Estimated by a model fitted to DFT

hexagonal NbN(101̄0)/tetragonal Hf₃Ge(100) was studied in surrogate r²SCAN+rVV10, where its work of interfacial separation equals 3.81 J/m².
Within surrogate r²SCAN+rVV10, hexagonal NbN(101̄0)/cubic KMgF₃(110) (remark: this method failed a lab check: work of separation) is found to have a work of interfacial separation of 0.55 J/m².
TaN(112̄0) [P6̄2m]/antiperovskite Ti₃InN(100) was studied in surrogate r²SCAN+rVV10, where its work of interfacial separation equals 4.62 J/m².
C2/m Y2Si2O7(110) on R-3m Ba2NF(01-12) was studied in surrogate r²SCAN+rVV10, where its work of interfacial separation equals 0.66 J/m².
cubic RuAl(100)/rhombohedral UO₂F₂(0001) was studied in surrogate r²SCAN+rVV10 (remark: this method failed a lab check: work of separation), where its work of interfacial separation equals 1.39 J/m².
Within surrogate r²SCAN+rVV10, cubic MgRh₂O₄(100)/cubic BaZrO₃(100) is found to have a work of interfacial separation of 2.17 J/m².
tetragonal HfH₂(112)/orthorhombic BaBr₂(001) was studied in surrogate r²SCAN+rVV10 (remark: this method failed a lab check: work of separation), where its work of interfacial separation equals 0.65 J/m².
Within surrogate r²SCAN+rVV10, Pm-3n Mo3Ga(111) on Pnma SrY2O4(100) (remark: this method failed a lab check: work of separation) is found to have a work of interfacial separation of 1.67 J/m².
Within surrogate r²SCAN+rVV10, orthorhombic Ru₄Si₃(001)/bcc K(100) is found to have a work of interfacial separation of 1.24 J/m².
Hf(0001) bonded to ZrO₂(001) (tetragonal zirconia type) was studied in surrogate r²SCAN+rVV10 (remark: this method failed a lab check: a work of adhesion's change between two substrates), where its work of separation (WoS) equals 2.6 J/m².
P63/mmc Mg(0001) on C2/m BiSe2(10-1) was studied in surrogate r²SCAN+rVV10 (remark: this method failed a lab check: work of separation), where its work of interfacial separation equals 1.38 J/m².
α-Ti₃SiC₂(0001)/cubic VH₂(110) was studied in surrogate r²SCAN+rVV10, where its work of interfacial separation equals 3.63 J/m².
A15 Cr₃Si(100)/β-Mo₂N(101) was studied in surrogate r²SCAN+rVV10, where its work of interfacial separation equals 5.46 J/m².
Within surrogate r²SCAN+rVV10, Na(110) on Mo2C(111) (ζ-Fe2N structure) (remark: this method has passed no lab check, and failed one on pairs that react) is found to have a work of separation (WoS) of 1.43 J/m².
Within surrogate r²SCAN+rVV10, cubic Fe(110)/cubic LaSb(100) is found to have a work of interfacial separation of 2.15 J/m².
Within surrogate r²SCAN+rVV10, A15 Nb₃Au(111)/rhombohedral RbLaSe₂(0001) (remark: this method failed a lab check: work of separation) is found to have a work of interfacial separation of 0.34 J/m².
fcc Pt(100)/δ-Ni₂Si(001) was studied in surrogate r²SCAN+rVV10, where its work of interfacial separation equals 4.63 J/m².
Within surrogate r²SCAN+rVV10, cubic CoSi(111)/trigonal CaMg₂N₂(0001) (remark: this method failed a lab check: work of separation) is found to have a work of interfacial separation of 2.53 J/m².
Within surrogate r²SCAN+rVV10, β-Mo₂N(100)/cubic LuMg(100) is found to have a work of interfacial separation of 3.04 J/m².
Within surrogate r²SCAN+rVV10, B2 TbMg(100)/tetragonal Hf₃Ge(100) is found to have a work of interfacial separation of 2.96 J/m².
P63/mmc Tb(10-10) on I4/mcm Ta2B(001) was studied in surrogate r²SCAN+rVV10, where its work of interfacial separation equals 3.71 J/m².
Within surrogate r²SCAN+rVV10, Be(0001) bonded to molybdenum disilicide-structured WSi₂(110) (remark: this method has passed no lab check, and failed one on pairs that react) is found to have a work of separation (WoS) of 2.89 J/m².
P-3m1 CaMg2Bi2(0001) on P-62m CaAgAs(10-10) was studied in surrogate r²SCAN+rVV10, where its work of interfacial separation equals 1.22 J/m².
cubic C(110)/cubic Lu₂Ti₂O₇(110) was studied in surrogate r²SCAN+rVV10, where its work of interfacial separation equals 1.44 J/m².